Surrogate-model predictions

an AlP(110)/K2PtS2(001) junction was studied in surrogate r²SCAN+rVV10, where its work of separation equals 0.28 J/m².

Within surrogate r²SCAN+rVV10, Fm-3m Pt(110) on P6/mmm ThIr5(10-10) is found to have a work of separation of 4.6 J/m².

Within surrogate r²SCAN+rVV10, an AcH2(111)/ScSi(010) junction is found to have a work of separation of 1.48 J/m².

a Nb2Se(001)/RuO2(101) junction was studied in surrogate r²SCAN+rVV10, where its work of separation equals 2.13 J/m².

Within surrogate r²SCAN+rVV10, a VH2(111)/NbP(103) junction is found to have a work of separation of 2.14 J/m².

a SnO2(100)/Nd2O2Se(01-11) junction was studied in surrogate r²SCAN+rVV10, where its work of separation equals 1.14 J/m².

a CoPt(001)/Cu2O(110) junction was studied in surrogate r²SCAN+rVV10 (remark: this method failed a lab check: work of separation), where its work of separation equals 2.43 J/m².

Fd-3m LaRu2(110) on Pnma Ru4Si3(001) was studied in surrogate r²SCAN+rVV10, where its work of separation equals 4.49 J/m².